{"compound": "AsIr2Zn3", "space_group": "P6/mmm", "method": "ML-r2SCAN meta-GGA", "C33 [GPa]": 288}
{"compound": "Hf4AgBi", "space_group": "Cmmm", "method": "ML-r2SCAN meta-GGA", "C33 [GPa]": 148}
{"compound": "CaFePtGe2", "space_group": "I-4m2", "method": "ML-r2SCAN meta-GGA", "C33 [GPa]": 153}
{"compound": "TiSrAu", "space_group": "I4mm", "method": "ML-r2SCAN meta-GGA", "C33 [GPa]": 80}
{"compound": "Hf2Ti2Nb9TlW10", "space_group": "Cm", "method": "ML-r2SCAN meta-GGA", "C33 [GPa]": 270}
{"compound": "Ba2CaPt7Sb2", "space_group": "R-3m", "method": "ML-r2SCAN meta-GGA", "C33 [GPa]": 174}
{"compound": "LiPN2", "space_group": "I-42d", "method": "ML-r2SCAN meta-GGA", "C33 [GPa]": 245}
{"compound": "Rb4CdP5O15Cl", "space_group": "P4", "method": "ML-r2SCAN meta-GGA", "C33 [GPa]": 49}
{"compound": "Ca8La4Zn15In3", "space_group": "P-6m2", "method": "ML-r2SCAN meta-GGA", "C33 [GPa]": 80}
{"compound": "ZnCdGe2SbP3", "space_group": "C2/m", "method": "ML-r²SCAN+rVV10", "C33 [GPa]": 114}
{"compound": "Pd3N2Zn", "space_group": "Cmmm", "method": "ML-r2SCAN meta-GGA", "C33 [GPa]": 239}
{"compound": "VPd14Pt", "space_group": "P4/mmm", "method": "ML-r2SCAN meta-GGA", "C33 [GPa]": 238}
{"compound": "Na2FeSiS4", "space_group": "Pc", "method": "ML-r²SCAN and HSE06", "C33 [GPa]": 53}
{"compound": "Zr3PdPt2Zn2Ge", "space_group": "Amm2", "method": "ML-r2SCAN meta-GGA", "C33 [GPa]": 226}
{"compound": "BaCe2Am2CoS9", "space_group": "R-3m", "method": "ML-r2SCAN meta-GGA", "C33 [GPa]": 97}
{"compound": "HfV3Sn2Ge6", "space_group": "P-1", "method": "ML-r2SCAN meta-GGA", "C33 [GPa]": 199}
{"compound": "ScCo6In4Ga2", "space_group": "P6/mmm", "method": "ML-r2SCAN meta-GGA", "C33 [GPa]": 214}
{"compound": "Ba3ErRhO6", "space_group": "R-3c", "method": "ML-r2SCAN meta-GGA", "C33 [GPa]": 246}
{"compound": "MnCu2As4PdSe12", "space_group": "R-3m", "method": "ML-r²SCAN+rVV10", "C33 [GPa]": 65}
{"compound": "Y5Al2Sn", "space_group": "I4/mcm", "method": "ML-r2SCAN meta-GGA", "C33 [GPa]": 69}
{"compound": "(NF4)2W4O13", "space_group": "P-1", "method": "ML-r²SCAN+rVV10", "C33 [GPa]": 45}
{"compound": "Ba2Sr4ZnN2", "space_group": "Pmn21", "method": "ML-r²SCAN+rVV10", "C33 [GPa]": 35}
{"compound": "Ag2Rh2Ga", "space_group": "C2/c", "method": "ML-r2SCAN meta-GGA", "C33 [GPa]": 213}
{"compound": "CuBe", "space_group": "Cmcm", "method": "ML-r2SCAN meta-GGA", "C33 [GPa]": 283}
{"compound": "Sc3MoMn8", "space_group": "P1", "method": "ML-r2SCAN meta-GGA", "C33 [GPa]": 169}
{"compound": "SiSn2P4O14", "space_group": "P3m1", "method": "ML-r2SCAN meta-GGA", "C33 [GPa]": 53}
{"compound": "InVSe4", "space_group": "C2/c", "method": "ML-r²SCAN+rVV10", "C33 [GPa]": 43}
{"compound": "MgMnN2", "space_group": "Pnma", "method": "ML-r2SCAN meta-GGA", "C33 [GPa]": 231}
{"compound": "TaFe4Sn2S6", "space_group": "Pm", "method": "ML-r²SCAN+rVV10", "C33 [GPa]": 101}
{"compound": "Hf6ZnIn", "space_group": "P4/mmm", "method": "ML-r2SCAN meta-GGA", "C33 [GPa]": 159}
{"compound": "Cu3Ag4", "space_group": "I4/mmm", "method": "ML-r2SCAN meta-GGA", "C33 [GPa]": 133}
{"compound": "Nb4PdLa", "space_group": "P4/mmm", "method": "ML-r2SCAN meta-GGA", "C33 [GPa]": 174}